Properties predicted by machine learning.

When Ca1 P2 Si1 in C2, monoclinic is calculated with ML-evGW0, the predicted band gap Eg is 2.08 eV.
We ran ML-DD-r2SCANH on Al1 Na1 O2 in I-42d, tetragonal and found that its predicted band gap Eg is 8.40 eV.
We ran ML-DFT-HSE06 on Li2CdSnS4 in I-42m and found that its predicted band gap Eg is 3.06 eV.
When ordered Mg2Sn0.5Si0.5 in R-3m, rhombohedral is calculated with ML-DFT-HSE06, the predicted band gap Eg is 0.35 eV.